Machine-learning estimates, not calculations

When P on Si's site next to interstitial Cr in diamond cubic Si (space group Fd-3m) is calculated with estimated HSE06, the binding energy (positive if they attract) (Fermi level at mid-gap) is -0.44 eV. We ran estimated HSE06 on the N<sub>O</sub>-C<sub>i</sub> complex in rutile TiO<sub>2</sub> and found that its binding energy (positive if they attract) (between neutral defects) is 2.11 eV. When As<sub>i</sub> diffusion in zircon-type ZrSiO<sub>4</sub> (q = +1) is calculated with ML-HSE06, the migration barrier is 0.69 eV. When vacancy-assisted diffusion of substitutional I on O sites in wurtzite ZnO (q = +3) is calculated with ML-estimated r2SCAN, the migration barrier is 1.92 eV. We ran surrogate HSE06 on the Zr<sub>Sn</sub>-Ni<sub>i</sub> complex in rutile SnO<sub>2</sub> and found that its binding energy (positive if they attract) (Fermi level at mid-gap) is 0.27 eV. We ran ML-estimated r2SCAN on P<sub>i</sub> diffusion in zinc-blende GaSb (q = 0) and found that its migration barrier is 0.52 eV. When the Nb<sub>Al</sub>-O<sub>N</sub> complex in wurtzite AlN is calculated with estimated HSE06 (remark: shallow levels aren't counted), the transition level above valence band (+3/+2) is 2.08 eV. We ran ML-HSE06 on interstitial N next to interstitial vanadium (V, which isn't a vacancy) in monoclinic HfO2 (space group P21/c) and found that its binding energy (positive if they attract) (N_i(+1) + vanadium_i(+3) → N_i–vanadium_i(+4)) is -0.16 eV. When the Y<sub>W</sub>-Cu<sub>i</sub> complex in 2H-WS<sub>2</sub> (space group P6<sub>3</sub>/mmc) is calculated with surrogate HSE06, the binding energy (positive if they attract) (Y_W(-1) + Cu_i(+1) → Y_W–Cu_i(0)) is 0.8 eV. When the Sb<sub>Be</sub>-Na<sub>i</sub> complex in bromellite (BeO) is calculated with ML-estimated HSE06 (remark: shallow levels aren't counted), the transition level below conduction band (-2/-4) is 0.1 eV. We ran ML-HSE06 on the Mo<sub>Cu</sub>-K<sub>i</sub> complex in cuprite (Cu<sub>2</sub>O) (remark: shallow levels aren't counted) and found that its transition level above valence band (+1/0) is 1.98 eV. When interstitial Cl next to interstitial Mn in CaF2 (space group Fm-3m) is calculated with ML-predicted HSE06 (remark: shallow levels aren't counted), the transition level below conduction band (+3/+2) is 7.18 eV. We ran ML-HSE06 on the F<sub>Si</sub>-C<sub>i</sub> complex in 4H-SiC and found that its binding energy (positive if they attract) (F_Si(+1) + C_i(+1) → F_Si–C_i(+2)) is 3.21 eV. We ran surrogate HSE06 on the In<sub>Zr</sub>-Ti<sub>Zr</sub> complex in monoclinic ZrO<sub>2</sub> (space group P2<sub>1</sub>/c) and found that its binding energy (positive if they attract) (In_Zr(0) + Ti_Zr(0) → In_Zr–Ti_Zr(0)) is 0.22 eV. When As on In's site next to Y on Ga's site in InGaZnO4 (space group P2/m) (an ordered alloy) is calculated with estimated HSE06, the binding energy (positive if they attract) (As_In(0) + Y_Ga(0) → As_In–Y_Ga(0)) is 0.31 eV. We ran ML-HSE06 on the Y<sub>In</sub>-Vac<sub>P</sub> complex in zinc-blende InP (space group F-43m) and found that its binding energy (positive if they attract) (Y_In(0) + v_P(+1) → Y_In–v_P(+1)) is 0.3 eV. When F on S's site next to interstitial C in zinc-blende ZnS (space group F-43m) is calculated with ML-HSE06 (remark: shallow levels aren't counted), the transition level above valence band (+2/+1) is 0.45 eV. We ran ML-predicted r2SCAN on vacancy-assisted diffusion of substitutional Ag on Si sites in fluorite-type CoSi<sub>2</sub> and found that its migration barrier is 1.88 eV. We ran estimated HSE06 on the Fe<sub>Al</sub>-Fe<sub>Al</sub> complex in corundum (Al<sub>2</sub>O<sub>3</sub>) and found that its binding energy (positive if they attract) (between neutral defects) is 0.29 eV. When B migration by the interstitial mechanism in HfZrO4 (space group Pc) (ordered ferroelectric, charge +1) is calculated with ML-estimated r2SCAN, the migration barrier is 1.26 eV. We ran ML-HSE06 on the H<sub>i</sub>-H<sub>i</sub> complex in bixbyite In<sub>2</sub>O<sub>3</sub> (space group Ia-3) and found that its binding energy (positive if they attract) (between neutral defects) is -0.28 eV. When vacancy-assisted diffusion of substitutional F on Te sites in zinc-blende ZnTe (q = -1) is calculated with ML-estimated HSE06, the migration barrier is 2.1 eV. When the Nb<sub>Ga</sub>-Zr<sub>Ga</sub> complex in β-Ga<sub>2</sub>O<sub>3</sub> (space group C2/m) is calculated with ML-estimated HSE06 (remark: shallow levels aren't counted), the transition level above valence band (+2/+1) is 3.17 eV. When Te migration by the vacancy mechanism in GaP (space group F-43m) (zinc-blende, on P's site, paired with a vacancy of P, charge -2) is calculated with estimated r2SCAN, the migration barrier is 3.32 eV.